Estimated by a model fitted to DFT

## P63/mmc NiSb(10-11) on F-43m GaP(110)
estimated r²SCAN+rVV10 results
remark: this method failed a lab check: work of separation
W_sep: 1.52 J m-2

## TaRu(110) [P4/mmm] deposited on HfGe2(010) [Cmcm]
estimated r²SCAN+rVV10 results
W_sep: 3.85 J m-2

## Ti2AlC(0001) [P63/mmc] deposited on BN(110) [F-43m]
estimated r²SCAN+rVV10 results
remark: this method failed a lab check: work of separation
W_sep: 3.76 J m-2

## Cr5B3(001) [I4/mcm] deposited on La2TiO5(100) [Pnma]
estimated r²SCAN+rVV10 results
remark: this method failed a lab check: work of separation
W_sep: 2.32 J m-2

## P-3m1 Sm2O2Se(01-11) on Pnma GdScO3(001)
estimated r²SCAN+rVV10 results
W_sep: 1.23 J m-2

## FeNi3(111) [Pm-3m] deposited on Mo5Ge3(110) [I4/mcm]
estimated r²SCAN+rVV10 results
W_sep: 3.93 J m-2

## ThTe(100) [Pm-3m] deposited on ScPt(111) [Pm-3m]
estimated r²SCAN+rVV10 results
W_sep: 3.67 J m-2

## P-3m1 Ta2C(0001) on Pnma Cr3C(011)
estimated r²SCAN+rVV10 results
W_sep: 5.37 J m-2

## TiRe(110) [Pm-3m] deposited on TaNi3(010) [Pmmn]
estimated r²SCAN+rVV10 results
W_sep: 5.25 J m-2

## SnO(001) [P4/nmm] deposited on PtGeSe(100) [Pca21]
estimated r²SCAN+rVV10 results
W_sep: 0.56 J m-2

## Ba3In2O6(001) [I4/mmm] deposited on RbMnF3(100) [Pm-3m]
estimated r²SCAN+rVV10 results
W_sep: 1.79 J m-2

## Ru5Si3(100) [Pbam] deposited on GaN(10-10) [P63mc]
estimated r²SCAN+rVV10 results
remark: this method failed a lab check: work of separation
W_sep: 2.68 J m-2

## HfMo2(111) [Fd-3m] deposited on FeBO3(0001) [R-3c]
estimated r²SCAN+rVV10 results
remark: this method failed a lab check: work of separation
W_sep: 3 J m-2

## BaCeO3(001) [Pnma] deposited on CaMg2N2(0001) [P-3m1]
estimated r²SCAN+rVV10 results
W_sep: 0.98 J m-2

## P213 PtAl(110) on I-4 Ni3P(110)
estimated r²SCAN+rVV10 results
W_sep: 2.72 J m-2

## Ag2F(10-10) [P-3m1] deposited on Rb2S3(110) [Cmc21]
estimated r²SCAN+rVV10 results
remark: this method failed a lab check: work of separation
W_sep: 0.73 J m-2

## LiAlO2(100)–Li(110) interface
estimated r²SCAN+rVV10 results
remark: this method failed a lab check: a work of adhesion's change between two substrates
W_sep: 0.48 J m-2

## Rh(001) on CdF2(111) (fluorite structure)
estimated r²SCAN+rVV10 results
remark: this method failed a lab check: a work of adhesion's change between two substrates
W_sep: 0.96 J m-2

## LaZn5(0001) [P6/mmm] deposited on PdCoO2(01-15) [R-3m]
estimated r²SCAN+rVV10 results
W_sep: 3 J m-2

## Pm-3m PrCd(111) on Pm-3m YMg(110)
estimated r²SCAN+rVV10 results
W_sep: 1.78 J m-2

## Ta2B(001) [I4/mcm] deposited on PtP2(100) [Pa-3]
estimated r²SCAN+rVV10 results
remark: this method failed a lab check: work of separation
W_sep: 4.25 J m-2

## YCu5(11-21) [P6/mmm] deposited on ZrMo2(111) [Fd-3m]
estimated r²SCAN+rVV10 results
W_sep: 3.82 J m-2

## Pm-3m TbMg(110) on P63mc AlN(11-20)
estimated r²SCAN+rVV10 results
remark: this method failed a lab check: work of separation
W_sep: 1.91 J m-2

## P4/mbm Hf3Si2(111) on R-3m RbTmS2(10-11)
estimated r²SCAN+rVV10 results
remark: this method failed a lab check: work of separation
W_sep: 1.68 J m-2